Output of a DFT surrogate for possibly hypothetical materials

Crystal	Space group	Method	Result
Cs4CdBi2	R-3m	ML-r2SCAN+rVV10	me* 0.213 mₑ
ScNiPdAu	No. 119	ML-r2SCAN	incompressibility 153 GPa